Approximate values from a learned model for known or invented materials:

[ML-r2SCAN] Zr3P2 (space group Pnma): permittivity at 633 nm (ε1) = 1.3
[ML-r2SCAN] RuRhSi2 (space group Cm): permittivity at 633 nm (ε1) = 10.4
[ML-r2SCAN+rVV10] Sc2MgO (space group P6_3/mmc): permittivity at 633 nm (ε1) = -3.3
[ML-r2SCAN] Mg7Zr5Sc3Co6 (space group Pmma): permittivity at 633 nm (ε1) = -2.2